Surrogate-model predictions

crystal	symmetry	system	theory	remark	(4+/5+) thermodynamic transition level above the valence band edge [eV]
α-Al2O3	R-3c	As on O's site next to Sr on Al's site	surrogate HSE	shallow levels aren't counted	0.04